Machine-learning estimates, not calculations

1. diamond cubic Si (space group Fd-3m), interstitial Cu next to interstitial Na: ML-DFT-HSE06 association energy (neutral pair from neutral constituents, > 0 is attractive) 0.37 eV
2. zinc-blende GaAs (space group F-43m), Be on Ga's site next to Cl on As's site: ML-DFT-HSE06 association energy (neutral pair from neutral constituents, > 0 is attractive) 1.67 eV
3. sapphire (Al2O3), Na–Y defect pair (Na_i–Y_Al): estimated DFT-HSE06 association energy ((Y_Al-Na_i)• from Y_Al× + Na_i•, > 0 is attractive) 0.14 eV
4. polar orthorhombic HfO2 (space group Pca21), Ti–Cu defect pair (Ti_Hf–Cu_Hf): ML-estimated DFT-HSE06 association energy (neutral pair from neutral constituents, > 0 is attractive) 0.39 eV
5. fluorite CeO2, Li–Hf defect pair (Li_i–Hf_Ce): estimated DFT-HSE06 association energy ((Hf_Ce-Li_i)• from Hf_Ce× + Li_i•, > 0 is attractive) 0.36 eV
6. α-quartz SiO2 (space group P3221), Cu–Al defect pair (Cu_Si–Al_Si): ML-DFT-HSE06 association energy ((Al_Si-Cu_Si)′′ from Al_Si′ + Cu_Si′, > 0 is attractive) -0.19 eV
7. beta-Ga2O3 (space group C2/m), Fe on Ga's site next to Hf on Ga's site: ML-estimated DFT-HSE06 association energy (neutral pair from neutral constituents, > 0 is attractive) 1 eV
8. rutile GeO2 (space group P42/mnm), Y–Ga defect pair (Y_Ge–Ga_Ge): surrogate DFT-HSE06 association energy ((Ga_Ge-Y_Ge)× from Ga_Ge× + Y_Ge×, > 0 is attractive) 0.82 eV
9. cuprite Cu2O, vacancy–Ag defect pair (V_O–Ag_Cu): ML-estimated DFT-HSE06 association energy ((Ag_Cu-V_O)• from Ag_Cu• + V_O×, > 0 is attractive) 0.58 eV
10. Ge, Fe–Fe defect pair (Fe_i–Fe_i): ML-DFT-HSE06 association energy ((Fe_i-Fe_i)× from Fe_i× + Fe_i×, > 0 is attractive) 0.32 eV
11. AlN, Li–W defect pair (Li_i–W_Al): ML-estimated DFT-HSE06 association energy (Fermi level at the valence band maximum, > 0 is attractive) -1.42 eV
12. sinoite (Si2N2O), Mg–B defect pair (Mg_Si–B_Si): estimated DFT-HSE06 association energy (neutral pair from neutral constituents, > 0 is attractive) 1.44 eV
13. monoclinic ZrO2, H–Ba defect pair (H_i–Ba_Zr): ML-estimated DFT-HSE06 association energy (neutral pair from neutral constituents, > 0 is attractive) 3.84 eV
14. hexagonal BN, interstitial vanadium atom next to N-site Se: surrogate DFT-HSE06 association energy ((Se_N-vanadium_i)••• from Se_N• + vanadium_i••, > 0 is attractive) -1.62 eV
15. β-Si3N4 (space group P63/m), In on Si's site next to interstitial Si: estimated DFT-HSE06 association energy ((In_Si-Si_i)• from In_Si′ + Si_i••, > 0 is attractive) 1.56 eV
16. 4H-SiC, Zr–Sb defect pair (Zr_C–Sb_Si): ML-predicted DFT-HSE06 association energy (Fermi level at the valence band maximum, > 0 is attractive) -0.53 eV